# Approximate values from a learned model for materials that may not exist (not calculations)

With ML-r2SCAN meta-GGA, we obtain for cesium lithium manganese selenide (CsLiMnSe2) (Cm, No. 8) a magnetic moment of 0.00 μB per atom.
Calculations on Cd3Cs2S3Te (Pna2_1, No. 33) with ML-r2SCAN+rVV10 yield a maximum phonon gap of 33 1/cm.
With ML-r2SCAN+rVV10, we obtain for barium strontium antimonide (BaSrSb4) (Pna2_1, No. 33) a fraction of daylight transmitted by a 10-nm-thick film of 28 %.
Calculations on N-terminated tungsten carbide-structured tantalum nitride (0001) with a ruthenium aluminide (110) overlayer with ML-r2SCAN+rVV10 yield a film–substrate separation of 1.5 Å.
Calculations on intermetallic Ca2Cr21Co6 (Fm-3m, No. 225) with ML-r2SCAN meta-GGA yield a maximum atomic magnetic moment μ_max of 2.8 Bohr magnetons.
Calculations on yttrium tantalum fluoride (YTaF8) (P422, No. 89) with ML-r2SCAN meta-GGA yield a non-SOC r2SCAN band gap of 5.9 eV.
With ML-r2SCAN meta-GGA, we obtain for intermetallic TiBe7 (Im-3m, No. 229) a TD of 968 K.
With ML-r2SCAN+U+rVV10 shifted to the HSE06 gap, we obtain for scandium(II) iodide (Cmc2_1, No. 36) a refractive index at 589 nm of 2.1.
Calculations on CaInCrS4 (Imma) (at 300 K) with ML-r2SCAN meta-GGA yield a Λ_median of heat-carrying phonons of 38 nm.
With ML-r2SCAN meta-GGA, we obtain for calcium ruthenium aluminum germanide (CaRuAl4Ge2) (P4/mmm, No. 123) an elastic modulus c33 of 152 GPa.
Calculations on silver tin bromide (Ag2SnBr6) (P-31m, No. 162) with ML-r2SCAN+SOC yield a linear spin-splitting coefficient of the conduction band of 0.000 eV Å.
Calculations on intermetallic MnGa5 (P-1, No. 2) with ML-r2SCAN meta-GGA yield a N(EF) of 0.36 per eV per atom.
Calculations on hexagonal osmium(10-10)/cubic SiGe(110) with ML-r2SCAN+rVV10 yield an interface dipole of 0.4 eV.
Calculations on As4Ge2SbZn (I-42m, No. 121) with ML-r2SCAN meta-GGA yield an elastic modulus c33 of 68 GPa.
Calculations on intermetallic PuGa7 (Fm-3m, No. 225) with ML-r2SCAN meta-GGA yield a maximum atomic magnetic moment μ_max of 5 Bohr magnetons.
Calculations on NbO12RaSr2Th2 (P-1, No. 2) (calculated at 300 K) with ML-r2SCAN meta-GGA yield a frequency below which phonons contribute 50% of κL of 45 1/cm.